Estimated by a model fitted to DFT

sapphire (Al<sub>2</sub>O<sub>3</sub>), complex formed by a Na interstitial and Y on the Al site (Na<sub>i</sub>–Y<sub>Al</sub>)
functional: ML-predicted HSE06
remark: shallow levels aren't counted
(+/−) transition level above the valence band: 7.31 eV

cuprite Cu<sub>2</sub>O, complex formed by Zr on the Cu site and In on the Cu site (Zr<sub>Cu</sub>–In<sub>Cu</sub>)
functional: surrogate HSE06
remark: shallow levels aren't counted
(2+/+) double donor level above the valence band: 0.63 eV

3C-SiC (space group F-43m), Sn on C's site next to interstitial H
functional: estimated HSE06
remark: shallow levels aren't counted
(2+/+) double donor level above the valence band: 0.11 eV

HfO<sub>2</sub> (space group Pca2<sub>1</sub>), complex formed by Y on the Hf site and Li on the Hf site (Y<sub>Hf</sub>–Li<sub>Hf</sub>)
functional: surrogate HSE06
remark: shallow levels aren't counted
(2−/4−) transition level above the valence band: 2.01 eV

rutile SnO<sub>2</sub> (space group P4<sub>2</sub>/mnm), complex formed by Ni on the Sn site and N on the O site (Ni<sub>Sn</sub>–N<sub>O</sub>)
functional: ML-estimated HSE06
remark: shallow levels aren't counted
(3+/2+) triple donor level above the valence band: 1.03 eV

alpha-Ge, complex formed by a H interstitial and K at a substitutional site (H<sub>i</sub>–K<sub>Ge</sub>)
functional: ML-HSE06
remark: shallow levels aren't counted
(+/0) donor level above the valence band: 0.04 eV

rhombohedral perovskite LaAlO<sub>3</sub>, complex formed by a K interstitial and F on the O site (K<sub>i</sub>–F<sub>O</sub>)
functional: surrogate HSE06
remark: shallow levels aren't counted
(2+/0) transition level above the valence band: 5.3 eV

β-Ga<sub>2</sub>O<sub>3</sub> (space group C2/m), complex formed by the Ga vacancy and K on the Ga site (V<sub>Ga</sub>–K<sub>Ga</sub>)
functional: ML-HSE06
remark: shallow levels aren't counted
(2−/3−) triple acceptor level above the valence band: 2.7 eV

c-Si, complex formed by Ti at a substitutional site and In at a substitutional site (Ti<sub>Si</sub>–In<sub>Si</sub>)
functional: ML-HSE06
remark: shallow levels aren't counted
(+/0) donor level above the valence band: 0.1 eV

CaF2 (space group Fm-3m), Si on Ca's site next to interstitial N
functional: ML-predicted HSE06
remark: shallow levels aren't counted
(3+/+) transition level above the valence band: 2.79 eV

hexagonal GaN, complex formed by a Ni interstitial and Fe on the Ga site (Ni<sub>i</sub>–Fe<sub>Ga</sub>)
functional: ML-HSE06
remark: shallow levels aren't counted
(+/0) donor level above the valence band: 1.84 eV

rutile GeO<sub>2</sub>, complex formed by a K interstitial and C on the O site (K<sub>i</sub>–C<sub>O</sub>)
functional: estimated HSE06
remark: shallow levels aren't counted
(5+/3+) transition level above the valence band: 1.04 eV

CuAu-I ordered In<sub>0.5</sub>Ga<sub>0.5</sub>As, complex formed by Nb on the In site and C on the As site (Nb<sub>In</sub>–C<sub>As</sub>), ordered alloy
functional: surrogate HSE06
remark: shallow levels aren't counted
(+/−) transition level above the valence band: 0.59 eV

m-ZrO<sub>2</sub>, complex formed by Ta on the Zr site and Ba on the Zr site (Ta<sub>Zr</sub>–Ba<sub>Zr</sub>)
functional: ML-predicted HSE06
remark: shallow levels aren't counted
(+/−) transition level above the valence band: 1.43 eV

hexagonal La<sub>2</sub>O<sub>3</sub> (space group P-3m1), complex formed by Zr on the La site and Mg on the La site (Zr<sub>La</sub>–Mg<sub>La</sub>)
functional: ML-estimated HSE06
remark: shallow levels aren't counted
(2+/0) transition level above the valence band: 0.74 eV

cubic Y<sub>2</sub>O<sub>3</sub> (space group Ia-3), complex formed by La on the Y site and In on the Y site (La<sub>Y</sub>–In<sub>Y</sub>)
functional: estimated HSE06
remark: shallow levels aren't counted
(+/0) donor level above the valence band: 0.44 eV